tetragonal ScAsO4 (scandium arsenate) (I4_1/amd), vacancy-mediated scandium self-diffusion, ion charge: 3, path: the easiest | ML-HSE06 on a learned potential's paths | Em 2.0 eV
tetragonal HgMoO4 (mercury(II) molybdate) (I4_1/a), oxygen interstitial migration, path: the easiest | ML-r²SCAN+U on a learned potential's paths | Em 0.8 eV
monoclinic FRbS2Th (P2_1/m), vacancy-mediated fluorine self-diffusion, ion charge: -1, path: the easiest | ML-r²SCAN+rVV10 on a learned potential's paths | Em 0.9 eV
rhombohedral AuPdPt2 (R-3m), vacancy-mediated gold self-diffusion, path: the easiest | ML-r²SCAN on a learned potential's paths | Em 1.0 eV
monoclinic Li2Se3U (C2/m), uranium interstitial migration, path: the easiest | ML-r²SCAN on a learned potential's paths | Em 1.1 eV
orthorhombic AsC3IrLa4 (Pmm2), vacancy-mediated lanthanum self-diffusion, path: the easiest | ML-r²SCAN on a learned potential's paths | Em 1.2 eV
YWO4 (C2/m), O migration by the vacancy mechanism, charge: -2, path: the easiest | ML-r²SCAN+U on a learned potential's paths | Em 0.8 eV
cubic CuLi2P (F-43m), vacancy-mediated copper self-diffusion, ion charge: 3, path: the easiest | ML-HSE06 on a learned potential's paths | Em 0.9 eV
double perovskite Ba2MgMoO6, magnesium interstitial migration, ion charge: 2, path: the easiest | ML-r²SCAN on a learned potential's paths | Em 1.0 eV
Be4S3Se (P-43m), Be migration by the vacancy mechanism, charge: 2, path: the easiest | ML-HSE06 on a learned potential's paths | Em 1.4 eV
monoclinic BeGa2S9Se4Tm6 (C2), beryllium interstitial migration, ion charge: 1, path: the easiest | ML-HSE06 on a learned potential's paths | Em 0.9 eV
cubic CdO2 (cadmium peroxide) (Pa-3), vacancy-mediated cadmium self-diffusion, ion charge: 2, path: the easiest | ML-HSE06 on a learned potential's paths | Em 1.2 eV